Estimated by a model fitted to DFT

GaN, gallium self-interstitial next to vanadium at an interstitial site / surrogate HSE06 / binding energy (positive if they attract) (Ga_i(+1) + vanadium_i(0) → Ga_i–vanadium_i(+1)) 1.53 eV
cubic Y2O3 (Ia-3), Sr on Y's site next to interstitial K / ML-predicted HSE06 / binding energy (positive if they attract) (between neutral defects) 5.33 eV
GaP, Va_P–Va_P / estimated HSE06 / binding energy (positive if they attract) (between neutral defects) 1.45 eV
Si, substitutional arsenic atom next to vanadium at an interstitial site / ML-estimated HSE06 / binding energy (positive if they attract) (As_Si(+1) + vanadium_i(+1) → As_Si–vanadium_i(+2)) -0.27 eV